## Ru3Pd2Al3Zr2 (P4/mmm, tetragonal)
ML-r²SCAN results
B/G ratio: 2.1

## MnSi3 (P4_2/mnm, tetragonal)
ML-r²SCAN results
B/G ratio: 1.4

## Y5Ca3 (Cmmm, orthorhombic)
ML-r²SCAN results
B/G ratio: 1.6

## In2Rb5K5Se8 (C2/c, monoclinic)
ML-r2SCAN+rVV10 results
B/G ratio: 2.0

## V2Np4Te21P6O7 (P4mm, tetragonal)
ML-r2SCAN+U results
B/G ratio: 1.9

## Pb3SiO8 (P3221)
ML-r²SCAN results
B/G ratio: 3.1

## AuBa2B (P6_3/mmc, hexagonal)
ML-r²SCAN results
B/G ratio: 3.1

## In4Rh5Hf (P4/mmm, tetragonal)
ML-r²SCAN results
B/G ratio: 3.0

## Y6In2SiTe14 (P3)
ML-r²SCAN results
B/G ratio: 2.1

## SnAg2SiS4 (Pmn2_1, orthorhombic)
ML-r²SCAN results
B/G ratio: 3.2

## SnSb2 (Pa-3, cubic)
ML-r2SCAN+rVV10 results
B/G ratio: 2.8

## ScC4Ag (F-43m, cubic)
ML-r²SCAN results
B/G ratio: 2.6